About these data: all values are estimated by a machine-learned model of the named method and are neither calculated nor measured. Some random noise has been added.

At the surrogate r2SCAN+rVV10 level, the relaxed separation work (lower of the values for leaving the impurity on the film or on the substrate) for Ru(0001) on rhombohedral perovskite-type LaAlO3(10-14) with 12.3 Mn atoms per square nanometre where the two meet (remark: this method failed a lab check: a work of adhesion's change between two substrates) is 2.29 J/m2.
Method: surrogate r2SCAN; property: segregation energy (best interface site versus semiconductor bulk, negative values favour pile-up); structure: an interface between AuZn and Ge(001) containing C on the Ge sublattice (remark: an idealized interface); value: 0.5 eV.
What does surrogate r2SCAN give for the solute segregation energy (energy with the dopant at its preferred interface site less that with it in the semiconductor) of the Sb/Si(001) heterointerface hosting substitutional Ge (remark: an idealized interface)? 0.1 eV.
Density functional theory with surrogate r2SCAN puts the dopant segregation energy (positive if the dopant prefers the semiconductor interior to every interface site) for the P-on-Ge substitution sitting between the Ti5Si3 film and the Ge(001) surface (remark: an idealized interface) at -1.9 eV.
Next is the product of an extra Sc atom between lattice sites falling into a vacancy on the O sublattice in quartz-type GeO2, where surrogate HSE06 puts the pairing energy (isolated neutral defects minus neutral pair, positive if bound) at about 2.3 eV.
In the case of an overlayer of TiN(001) on Mo-ended Mo2B(001) (CuAl2 structure) with 9.0 atoms of H per square nanometre at the buried interface (remark: this method has passed no lab check, and failed one on pairs that react), the relaxed work of separation from surrogate r2SCAN+rVV10 is 1.38 J/m².
The surrogate r2SCAN functional places the segregation energy for the TiAl2 (relaxed from COD 1528043)/Si(111) heterointerface hosting substitutional Al (remark: an idealized interface) at about -2.2 eV.
The surrogate r2SCAN functional places the segregation energy (negative when the best interface site is more stable than a site inside the semiconductor) for an interface between V and SiGe(110) containing interstitial Zr (remark: an idealized interface) at -3.74 eV.
At the surrogate HSE06 level, the pairing energy (isolated neutral defects minus neutral pair, positive if bound) for the 1NN complex of one Li atom in place of a host Ge atom with one vanadium atom in an interstitial position in SiGe is 2.2 eV.
In surrogate HSE06, the trapping energy (energy released when the neutral cluster binds one more neutral interstitial) associated with the Na interstitial held at a monovacancy with two P substituted in its first shell in Ge is 1.79 eV.
For the association energy (energy released on pairing, with all species neutral) of the Na_Ge substitutional defect next to Mg occupying one Si site in SiGe, ordered as zinc blende (the real alloy is random), surrogate HSE06 yields 1.7 eV.
